Approximate values: calculated results with some random noise added.

Approximate HSE | a Mn substitutional on Ga next to interstitial Li (Mn_{Ga}–Liᵢ) in Ga1 N1 | binding energy (positive if they attract) (between neutral defects) | about 1.97 eV
For Br as an interstitial at the interface of Si on Si0.75Ge0.25(001) (1.66×10¹⁴ per cm²) (remark: the alloy is an ordered stand-in), we find the approximate r²SCAN segregation energy (from the interior of Si) to be about -0.12 eV.
For reference, the approximate r²SCAN+rVV10 with HSE06 band edges conduction offset (film less substrate) for a tetragonal AlGaAs₂(001) [zincblende (100)]/tetragonal AgLaOS(001) junction is 0.17 eV.
According to approximate r²SCAN, the transition level above valence band (+2/+1) for an O substitutional on N next to a N vacancy (O_{N}–V_{N}) in Al1 N1 equals 2.8 eV.
In the case of a Sc₃Si/alumina stack (remark: a learned potential made the glass; doubtful), the hole barrier from approximate r²SCAN with HSE06 band edges is about 5.09 eV.
This section concerns an Al vacancy next to interstitial H (V_{Al}–Hᵢ) in sapphire (Al₂O₃) (remark: the host may rearrange around v_Al–H_i(+2); the host may rearrange around v_Al–H_i(+1)), whose transition level below conduction band (+2/+1) in approximate HSE is 7.2 eV.
The approximate r²SCAN+rVV10 with HSE06 band edges valence offset (film less substrate) for a cubic lead sulfide (110)/cubic lanthanum aluminate (110) junction is about 2.50 eV.
In the approximate r²SCAN+rVV10 with HSE06 band edges description of MoSeS on ZrSe2 (remark: this method failed a lab check: barrier for holes), the hole barrier from the lower sheet into the upper is 0.29 eV.
The approximate HSE result for the binding energy (positive if they attract) (Fermi level at mid-gap) of Zn on Ga's site next to Zn on Ga's site in CuAu-I ordered InGaAs2 (P-4m2, an ordered alloy) is -0.2 eV.
The approximate HSE data give the binding energy (positive if they attract) (between neutral defects) for Ca on Al's site next to Si on Al's site in alpha-Al2O3 (R-3c) as about 7.1 eV.
The approximate r²SCAN with HSE06 band edges prediction for the electron barrier of Ta3Sb on CdS(0001) (remark: this method failed its lab check) is about 0.3 eV.
Method: approximate HSE; property: binding energy (positive if they attract) (Fermi level at the conduction band's bottom); structure: a Li substitutional on Al next to interstitial H (Li_{Al}–Hᵢ) in Al1 N1; value: -0.9 eV.
